Estimates, from a fitted model

For each compound: ML-estimated Debye temperature [kelvins]; ML-estimated volume per atom V₀ [Å³]; ML-estimated thermal conductivity λ [W/(m K)]; ML-estimated bulk modulus [GPa]
Na6Pt5Zn2, 231 19.49 47 66
Sr2CuTe0.1Mo0.9O6 (I4/m), 378 12.35 2.3 130
CaSr3Ru4O12, 437 11.98 3.4 180
EuIn3, 180 26.1 24 48
Ag3AsSe4, 159 24.7 0.37 39
Eu2F2OSb2Ti2, 241 19.40 1.8 67
MnSiV, 547 12.62 7.5 160
BaBiP3Zn, 246 24.7 1.3 48
Nb0.1Ta0.9 (#229), 253 17.96 53 200
CeGa0.91Al0.09Ge, 313 22.7 1.8 79
C2Sn2Ta, 280 16.24 20 110
Ba2Lu, 117 49.3 6.1 14
BiSn2, 142 29.5 12 46
B2Fe2Sc (#139), 618 10.51 29 160
Ge5Sr3, 266 25.8 6.5 49
RuSbSc, 326 18.86 14 130
Cu3GeNi2O7, 448 10.41 4.1 140
Si3Cu7, 385 12.41 64 140
Ti0.9Gd0.1O2, 604 11.01 2.8 190
LaPt0.57Si1.43, 345 21.4 13 110
HgNiPrS4, 242 21.1 0.9 64
Co4Ge3Mn (#194), 388 12.41 9 170
Mg2O, 621 12.89 59 80
CdCo2Sb2Zr, 299 19.02 4.9 110
Mg6Si2Sn, 472 22.7 4.0 50
EuLuCuS3, 258 21.1 1.5 60
Br3CdCeCl2, 169 29.2 0.73 25
Sn0.95Si0.05As3, 230 23.4 10 46
NiP2Se4, 194 22.0 4.2 29
Si0.9Pb0.1, 429 21.2 12 90
Zn2Sn, 250 20.9 51 57
Li0.88Nb3O0.86N3.14, 463 10.65 19 230